Machine-learning estimates, not calculations

Calculations on C2/m NbTe2(20-1) on P6/mmm NdGa2(0001) with estimated r²SCAN+rVV10 yield a work of separation of 1.73 J/m².
Calculations on Mg(0001) [P6$_3$/mmc]/Nb$_3$S$_4$(10-10) [P6$_3$/m] with estimated r²SCAN+rVV10 yield a work of separation of 1.23 J/m².
With estimated r²SCAN+rVV10, we obtain for R-3m RbNdS2(0001) on I41/amd YVO4(100) a work of separation of 0.34 J/m².
Calculations on Pnnm Zr2Se(100) on P63/mmc Tm(10-10) with estimated r²SCAN+rVV10 yield a work of separation of 2.29 J/m².
With estimated r²SCAN+rVV10, we obtain for CuAl$_2$(211) [I4/mcm]/NbRu(111) [P4/mmm] a work of separation of 4.33 J/m².
Calculations on MoP(10-11) [P-6m2]/CoGa(110) [Pm-3m] with estimated r²SCAN+rVV10 yield a work of separation of 3.27 J/m².
Calculations on Pm-3m CoGa(110) on Cmcm CsCuO(100) with estimated r²SCAN+rVV10 (remark: this method failed a lab check: work of separation) yield a work of separation of 0.8 J/m².
Calculations on NbP(001) [I4$_1$md]/BaTe$_2$(112) [I4/mcm] with estimated r²SCAN+rVV10 (remark: this method failed a lab check: work of separation) yield a work of separation of 2.26 J/m².